Neural-network predictions for materials that may not exist (not calculations):

With ML-r²SCAN+rVV10 with HSE06 band edges, we obtain for MoN(10-10) [P6_3mc] on Ca2Sn(100) [Pnma] (remark: this method failed a lab check) an n-type barrier height of 0.37 eV.
Calculations on I41md NbP(001) on R-3m KLuS2(0001) with ML-r²SCAN+rVV10 with HSE06 band edges (remark: this method failed a lab check) yield an n-type barrier height of 3.05 eV.
With ML-r²SCAN+rVV10 with HSE06 band edges, we obtain for P-31m Ta2N(10-10) on P-3m1 La2O2Te(0001) (remark: this method failed a lab check) an n-type barrier height of 0.67 eV.
Calculations on SrPd2(100) [Fd-3m] on InAs(110) [F-43m] with ML-r²SCAN+rVV10 with HSE06 band edges (remark: this method failed a lab check) yield an n-type barrier height of -0.27 eV.
Calculations on P-3m1 TiSe2(0001) on R-3 NaBiO3(0001) with ML-r²SCAN+rVV10 with HSE06 band edges (remark: this method failed a lab check) yield an n-type barrier height of 0.65 eV.
Calculations on TbZn(110) [Pm-3m] on AlSb(100) [F-43m], fit 2 with ML-r²SCAN+rVV10 with HSE06 band edges (remark: this method failed a lab check; 4f levels left out) yield an n-type barrier height of 0.90 eV.
Calculations on P-6m2 WC(10-10) on Pm-3m CsPbBr3(100), fit 2 with ML-r²SCAN+rVV10 with HSE06 band edges (remark: this method failed a lab check) yield an n-type barrier height of 1.27 eV.
With ML-r²SCAN+rVV10 with HSE06 band edges, we obtain for La(0001) [P6_3/mmc] on ScAlN2(110) [Pmc2_1] [wurtzite (10-10)] (remark: this method failed a lab check) an n-type barrier height of 1.43 eV.
With ML-r²SCAN+rVV10 with HSE06 band edges, we obtain for Cu(110) [Fm-3m] on SrF2(111) [Fm-3m] (remark: this method failed a lab check) an n-type barrier height of 2.98 eV.
Calculations on NiSb(10-11) [P6_3/mmc] on AlP(110) [F-43m] with ML-r²SCAN+rVV10 with HSE06 band edges (remark: this method failed a lab check) yield an n-type barrier height of 0.91 eV.
Calculations on Ti6O(0001) [P-31c] on ZnSe(110) [F-43m] with ML-r²SCAN+rVV10 with HSE06 band edges (remark: this method failed a lab check) yield an n-type barrier height of 0.20 eV.
With ML-r²SCAN+rVV10 with HSE06 band edges, we obtain for SrRuO3(100) [Pnma] on LaLuO3(100) [Pnma] (remark: this method failed a lab check) an n-type barrier height of 3.99 eV.
With ML-r²SCAN+rVV10 with HSE06 band edges, we obtain for Fd-3m MgCu2(100) on Cmce Ba5Sb4(100) (remark: this method failed a lab check) an n-type barrier height of 0.25 eV.
Calculations on ScAl3(100) [Pm-3m] on NaCl(100) [Fm-3m] with ML-r²SCAN+rVV10 with HSE06 band edges (remark: this method failed a lab check) yield an n-type barrier height of 1.62 eV.
Calculations on Pm-3m AuZn(100) on Cmce BaSiN2(010) with ML-r²SCAN+rVV10 with HSE06 band edges (remark: this method failed a lab check) yield an n-type barrier height of 3.51 eV.
With ML-r²SCAN+rVV10 with HSE06 band edges, we obtain for R-3m PdCoO2(0001) on F-43m TiNiSn(110) (remark: this method failed a lab check) an n-type barrier height of 0.19 eV.
Calculations on Pd2B(010) [Pnnm] on Bi2Te3(0001) [R-3m] with ML-r²SCAN+rVV10 with HSE06 band edges (remark: this method failed a lab check) yield an n-type barrier height of -0.69 eV.
With ML-r²SCAN+rVV10 with HSE06 band edges, we obtain for ZrSi2(021) [Cmcm] on LaOF(101) [P4/nmm] (remark: this method failed a lab check) an n-type barrier height of 2.91 eV.
With ML-r²SCAN+rVV10 with HSE06 band edges, we obtain for Pm-3m Ni3Ge(100) on P4/nmm BiOF(001) (remark: this method failed a lab check) an n-type barrier height of 0.90 eV.
Calculations on Pd3Sn(100) [Pm-3m] on TiO2(112) [I4_1/amd] with ML-r²SCAN+rVV10 with HSE06 band edges (remark: this method failed a lab check) yield an n-type barrier height of 0.27 eV.
Calculations on Pb(110) [Fm-3m] on BaZrO3(100) [Pm-3m] with ML-r²SCAN+rVV10 with HSE06 band edges (remark: this method failed a lab check) yield an n-type barrier height of 1.28 eV.
Calculations on NbGa3(112) [I4/mmm] on LiO(0001) [P6_3/mmc] with ML-r²SCAN+rVV10 with HSE06 band edges (remark: this method failed a lab check) yield an n-type barrier height of 3.22 eV.
Calculations on Pnnm PtGe2(010) on Pn-3m Ag2O(110) with ML-r²SCAN+rVV10 with HSE06 band edges (remark: this method failed a lab check) yield an n-type barrier height of 0.11 eV.
With ML-r²SCAN+rVV10 with HSE06 band edges, we obtain for P63/mmc Ru(10-10) on P41212 TeO2(101) (remark: this method failed a lab check) an n-type barrier height of 1.87 eV.
Calculations on C(0001) [P6_3/mmc] on PbTiO3(100) [P4mm] with ML-r²SCAN+rVV10 with HSE06 band edges (remark: this method failed a lab check) yield an n-type barrier height of 1.51 eV.
Calculations on LaCuO3(10-14) [R-3c] on InN(10-10) [P6_3mc] with ML-r²SCAN+rVV10 with HSE06 band edges (remark: this method failed a lab check) yield an n-type barrier height of -0.13 eV.
With ML-r²SCAN+rVV10 with HSE06 band edges, we obtain for ZrTe(11-20) [P-6m2] on CuAlTe2(110) [I-42d] (remark: this method failed a lab check) an n-type barrier height of 1.27 eV.
Calculations on Fm-3m Co2MnGa(110) on R-3m B6As(10-11) with ML-r²SCAN+rVV10 with HSE06 band edges (remark: this method failed a lab check) yield an n-type barrier height of 1.45 eV.
Calculations on LaRh(010) [Cmcm] on ScN(100) [Fm-3m] with ML-r²SCAN+rVV10 with HSE06 band edges (remark: this method failed a lab check) yield an n-type barrier height of -0.07 eV.
With ML-r²SCAN+rVV10 with HSE06 band edges, we obtain for Ta2Se(001) [P4/nmm] on BaMg2As2(0001) [P-3m1], fit 2 (remark: this method failed a lab check) an n-type barrier height of 1.09 eV.
Calculations on I4/mmm In(101) on P-3m1 SrZn2P2(0001) with ML-r²SCAN+rVV10 with HSE06 band edges (remark: this method failed a lab check) yield an n-type barrier height of 0.80 eV.
Calculations on P6/mmm YbSi2(11-21) on Fd-3m Ge(100) with ML-r²SCAN+rVV10 with HSE06 band edges (remark: this method failed a lab check) yield an n-type barrier height of 0.64 eV.